Estimated by a model fitted to DFT

Compound, Case, Method, Remark, +1/0 thermodynamic level (from VBM) [eV]
monoclinic HfO2, Mo replacing a Hf atom paired with a V_O vacancy, ML-HSE06, shallow levels aren't counted, 3.67